crystal, space group, functional, highest LO frequency of the IR-active modes [cm-1]
Cs2SrI4, #11, ML-r2SCAN+rVV10 and r2SCAN, 159
Ag2ZnSiSe2S2, #42, ML-r2SCAN and r2SCAN+rVV10, 500
Zn3In2Te6, #47, ML-r2SCAN and r2SCAN+rVV10, 214
YGeTe3, P-31m, ML-r2SCAN+rVV10 and r2SCAN, 255
SbInCeO6, #163, ML-DFT (r2SCAN), 684
SrGa2O5(SeO3)2, #2, ML-r2SCAN and r2SCAN+rVV10, 1046
Co2Hf2O5(OH)4, #1, ML-r2SCAN+rVV10 and r2SCAN, 3768
Sr2CoTaO6, P21/c, ML-DFT (r2SCAN), 784
Zn2BeWN4, #31, ML-DFT (r2SCAN), 950
Mg3Si3Hg3PbSe13, #82, ML-r2SCAN+rVV10 and r2SCAN, 452
Mn2GeSe4, #164, ML-r2SCAN and r2SCAN+rVV10, 305
KNaSe, #129, ML-r2SCAN+rVV10 and r2SCAN, 227